compound, symmetry, functional, electronic permittivity
Bi3InO6, R-3, ML-r2SCAN, 5.37